ML-r2SCAN+U gives the (10-14) surface plane of ordered Ge0.5Sn0.5F3 (R-3) (from the bulk band edges) an ionization energy of 7.86 eV.

ML-r2SCAN predicts that SrY7HfN9 (F-43m) has a mean lattice thermal conductivity with one isotope of each element at 300 K by the Boltzmann equation in r2SCAN of 11.4 W/(m K).

ML-r2SCAN+U predicts that Mg5MnO4(BO3)2 (Pmc21) has a formation energy of -2.80 eV per atom.

ML-r2SCAN with HSE06 band edges gives the point defect Vac_O in ordered Ti0.25Zr0.75O2 (P1) (remark: further charges may be stable) a transition level above valence band (0/-1) of 4.16 eV.

ML-r2SCAN gives MgCrPdSn (F-43m) a shear modulus of 36.7 GPa.

ML-r2SCAN gives Y3Rh4Ga4 (I-43m) a shear modulus of 34.0 GPa.

ML-HSE06 gives the (100) surface of CdZn4S5 (I-4) (from the bulk band edges) an ionization energy of 6.78 eV.

ML-r2SCAN gives the (213) surface of MnGe2 (I4/mmm) a work function of 4.36 eV.